Approximate values from a learned model for possibly hypothetical materials:

When CaY4Si3O13 (P63, no. 173) is calculated with ML-r²SCAN, the estimated band-gap energy is 5.4 eV.
We ran ML-r²SCAN+U on GePo2O6 (P-62c, no. 190) and found that its estimated band-gap energy is 3.1 eV.